Surrogate-model predictions

monoclinic HfO₂ (space group P2₁/c, #14), Ca_Hf-Beᵢ complex / ML-HSE06 (remark: shallow levels aren't counted) / transition level ε(2-/0) measured down from the CBM 0.79 eV
4H-SiC (space group P63mc), O on C's site next to Sb on C's site / surrogate HSE06 / E_bind (energy cost of separating the pair) for neutral pair from neutral constituents 1.38 eV